{"compound": "Na3InSi2O7", "space_group": "#62", "method": "ML-r2SCAN", "hole mass [m_e]": 4.7}
{"compound": "copper indium diselenide (110) [I-42d] covered by dimolybdenum carbide (101) [Pbcn]", "method": "ML-r2SCAN+rVV10", "remark": "this method failed a lab check", "work of separation [J/m²]": 2.33}
{"compound": "MgGa2O2", "space_group": "#141", "system": "(213) slab", "method": "ML-r2SCAN", "work function [eV]": 3.82}
{"compound": "amorphous Mg19Ga6Se60Te15", "method": "ML-HSE06", "remark": "a learned potential made the glass", "estimated gap without tail states [eV]": 1.92}
{"compound": "GaGeAsSeS glass (atomic ratio Ga:Ge:As:Se:S = 10:11:15:53:11)", "method": "an ML model of a learned potential", "density [g/cm³]": 4.07}
{"compound": "PGaSiO4", "space_group": "#74", "system": "(110) slab", "method": "ML-r2SCAN", "ionization energy [eV]": 5.61}
{"compound": "cadmium telluride (001) with a RhGa overlayer", "method": "ML-r2SCAN", "interface energy [J/m²]": 0.91}
{"compound": "Pu2Hf6ZrTi3N12", "space_group": "#189", "method": "ML-r2SCAN", "energy of formation [eV/atom]": -1.83}
{"compound": "SiN:H glass (44 at.% Si, 17 at.% N and 39 at.% H, density 1.624 g/cm³)", "method": "ML-r2SCAN+rVV10", "remark": "a learned potential made the glass", "formation energy [eV/atom]": -0.19}
{"compound": "GeSiTe glass (atomic ratio Ge:Si:Te = 30:14:56)", "method": "ML-r2SCAN with HSE06's shift", "remark": "a learned potential made the glass; this method failed a lab check", "estimated Tauc gap [eV]": 0.64}
{"compound": "Ti28.3Sn5O66.7 glass", "method": "ML-r2SCAN+rVV10", "remark": "a learned potential made the glass", "Young's modulus [GPa]": 124}
{"compound": "ZrV5Cr7Ga2Pd", "space_group": "Immm", "system": "(121) surface", "method": "ML-r2SCAN", "surface energy [J/m2]": 2.16}
{"compound": "Ta3Re2RuC", "space_group": "P-1", "method": "ML-r2SCAN", "estimated band gap [eV]": 0.00}
{"compound": "Al0.1875Ga0.8125As/In0.75Al0.25As on InP(001)", "method": "ML-HSE06+SOC", "remark": "this method failed a lab check", "electron barrier from the first layer into the second [eV]": -0.19}
{"compound": "LuHf4Zr7Rh4", "space_group": "Pm", "method": "ML-r2SCAN", "energy of formation [eV/atom]": -0.45}
{"compound": "graphite/ML WSSe (S side down)", "method": "ML-r2SCAN+rVV10", "unrelaxed work of separation [J/m²]": 0.33}